Surrogate-model predictions

crystal & symmetry & system & method & remark & result \\
\hline
polar orthorhombic HfO2 & - & B interstitial [+1] & ML-HSE06 & - & migration barrier 1.28 eV \\
α-quartz SiO2 & - & potassium in place of one silicon atom next to phosphorus on the silicon site & ML-estimated HSE06 & - & binding energy (positive if they attract) (K_Si(0) + P_Si(+1) → K_Si–P_Si(+1)) 1.42 eV \\
In2O3 & - & W atom at an interstitial site [+6], bixbyite & surrogate r2SCAN & - & migration energy 1.99 eV \\
GeO2 & P42/mnm & interstitial Pt in the +2 charge state, rutile & surrogate HSE06 & - & energy barrier for diffusion (excluding formation) 1.32 eV \\
C & Fd-3m & Cr_C-Si_C complex & surrogate HSE06 & shallow levels aren't counted & +2/+1 thermodynamic level (from VBM) 1.29 eV \\
alpha-Al2O3 & R-3c & substitutional hafnium on the aluminum sublattice next to interstitial chromium & estimated HSE06 & - & binding energy (positive if they attract) (Hf_Al(-1) + Cr_i(0) → Hf_Al–Cr_i(-1)) 1.85 eV \\
4H-SiC & - & nearest-neighbour pair of substitutional B on the Si site and a single N atom replacing Si & estimated HSE06 & - & binding energy, neutral complex from neutral partners 2.39 eV \\
diamond cubic Si & Fd-3m & substitutional S on the Si sublattice next to interstitial Li & surrogate HSE06 & - & binding energy of the neutral pair 0.78 eV \\
beta-Ga2O3 & C2/m & Ag on Ga's site next to interstitial Li & ML-HSE06 & - & complex binding energy for total charge -1 1.34 eV \\
wurtzite GaN & P63mc & C_N-Mn_i complex & estimated HSE06 & shallow levels aren't counted & transition level above valence band (+1/0) 2.27 eV \\
β-Si3N4 & - & Ca-on-Si substitution in the first coordination shell of a single Al atom replacing Si & ML-estimated HSE06 & - & defect-pair binding energy for Al_Si(-1) + Ca_Si(-1) → Al_Si–Ca_Si(-2) -0.29 eV \\
rhombohedral YOF & - & vanadium diffusing interstitially, q = +3 & ML-r2SCAN & - & migration barrier 2.02 eV \\